Estimated by a model fitted to DFT

- fcc Au(100)/rhombohedral RbLaS₂(101̄4) interface: ML-predicted r2SCAN+rVV10 (remark: this method failed a lab check: work of separation) work of separation per unit area 0.93 J/m²
- Fm-3m CaS(100) on Fm-3m KCl(100): ML-predicted r2SCAN+rVV10 work of separation per unit area 0.26 J/m²
- MAX-phase Ti₂GaN(0001)/monoclinic As₂Te₃(201) interface: ML-predicted r2SCAN+rVV10 (remark: this method failed a lab check: work of separation) work of separation per unit area 3.35 J/m²
- half-Heusler ZrCoBi(100)/loellingite FeAs₂(101) interface: ML-predicted r2SCAN+rVV10 work of separation per unit area 2.83 J/m²
- trigonal PtSe₂(0001)/tetragonal TaO₂(101) interface: ML-predicted r2SCAN+rVV10 work of separation per unit area 0.8 J/m²
- orthorhombic Ag₂SeO₄(001)/orthorhombic AlGaN₂(010) [wurtzite (10-10)] interface: ML-predicted r2SCAN+rVV10 work of separation per unit area 1.7 J/m²
- body-centered tetragonal In(101)/rock-salt KF(100) interface: ML-predicted r2SCAN+rVV10 (remark: this method failed a lab check: work of separation) work of separation per unit area 0.28 J/m²
- orthorhombic SrSn(010)/hexagonal TiSe(101̄0) interface: ML-predicted r2SCAN+rVV10 work of separation per unit area 0.6 J/m²
- hexagonal NbSi₂(101̄0)/cubic Laves phase YNi₂(100) interface: ML-predicted r2SCAN+rVV10 work of separation per unit area 3.92 J/m²
- Pm-3m Sc3InN(100) on Pm-3m CsPbCl3(100): ML-predicted r2SCAN+rVV10 (remark: this method failed a lab check: work of separation) work of separation per unit area 1.4 J/m²
- rhombohedral RhF₃(0001)/orthorhombic CaBr₂(110) interface: ML-predicted r2SCAN+rVV10 work of separation per unit area 1.79 J/m²
- orthorhombic Ta₅B₆(010)/PbFCl-type BaHBr(001) interface: ML-predicted r2SCAN+rVV10 (remark: this method failed a lab check: work of separation) work of separation per unit area 0.63 J/m²